All values below are estimates from a machine-learned model of what the named method would give, not calculations or measurements. Some random noise has been added.

For reference, the ML-HSE06 total complex binding energy (summed formation energies of the neutral constituents minus that of the neutral cluster) for a complex of one vacancy and two C and two Sb on adjoining lattice sites in silicon is 4.4 eV.
For the neutral complex binding energy of the N interstitial and Pt occupying one Si site in adjacent positions in the Si lattice, ML-HSE06 yields 1.1 eV.
The predicted neutral binding energy (referenced to the two isolated neutral defects, positive if pairing is favoured) for a pair of adjacent defects in SiGe, ordered as zinc blende (the real alloy is random) comprising the P-on-Ge substitution and the Be_Si substitutional defect, using ML-HSE06, is 1.93 eV.
For the vacancy-dopant cluster BiV in Ge (Fd-3m) after capturing the Ru_i defect, ML-HSE06 gives the interstitial detachment energy (cost of moving the added interstitial far from the cluster, all species neutral) as 3.2 eV.
Going by ML-HSE06, the neutral-pair binding energy (positive when the pair is more stable than its separate neutral parts) for the first-neighbour pair formed by Zr occupying one Ge site and H substituting for Ge in SiGe, ordered as zinc blende (the real alloy is random) should be about 2.4 eV.
The full dissociation energy (cost of separating the cluster into a vacancy and individual dopants, all neutral) for the Ga3V cluster in silicon, according to ML-HSE06, is 4.2 eV.
Using ML-HSE06, we find that the binding energy of the added interstitial for the complex formed when an extra Co atom between lattice sites joins the dopant-decorated vacancy As3V in Ge (Fd-3m) (remark: all defects neutral) is about 3.08 eV.
According to ML-HSE06, the defect binding energy (pair and separate parts all uncharged, positive means bound) for the nearest-neighbour pair of the Ru_Si substitutional defect and substitutional Br on the Ge site in SiGe, ordered as zinc blende (the real alloy is random) equals 2.0 eV.
The ML-HSE06 data give the association energy (energy released on pairing, with all species neutral) for a complex of the Zn interstitial and one Cl atom in place of a host Ge atom at nearest-neighbour separation in Ge as 2.91 eV.
Result for a single Co atom replacing Si with an extra Zn atom between lattice sites as its nearest neighbour in SiGe (remark: all defects neutral), ML-HSE06 level, defect-pair binding energy: 2.4 eV.
[ML-HSE06] The pair dissociation energy (energy needed to split the neutral pair into isolated neutral defects) for the 1NN complex of substitutional Ni on the Si site with S at an interstitial site in Si (Fd-3m) is about 1.70 eV.
ML-HSE06 | a vacancy whose nearest neighbours include four P in Si with the S_i defect attached | trapping energy (energy released when the neutral cluster binds one more neutral interstitial) | about 1.1 eV
Our ML-HSE06 estimate of the attachment energy (one extra neutral interstitial joining a neutral cluster, positive if bound) for the defect in silicon made by adding an interstitial Pt atom to the AlV complex is 4.0 eV.
In the case of vanadium substituting for Si adjacent to substitutional Pd on the Si site in silicon, the neutral-pair binding energy (positive when the pair is more stable than its separate neutral parts) from ML-HSE06 is 1.8 eV.
This section concerns a single Nb atom replacing Si next to substitutional B on the Si site in SiGe, ordered as zinc blende (the real alloy is random), whose association energy (energy released on pairing, with all species neutral) in ML-HSE06 is 1.1 eV.
We consider the As-on-Ge substitution in the first coordination shell of Y at a site normally held by Ge in SiGe (F-43m), for which the ML-HSE06 binding energy (energy released when two neutral defects form a neutral pair) is about 1.21 eV.
The predicted overall binding energy for a cluster of three Bi and one Al substituted next to a vacancy in germanium (remark: all defects neutral), using ML-HSE06, is about 4.97 eV.
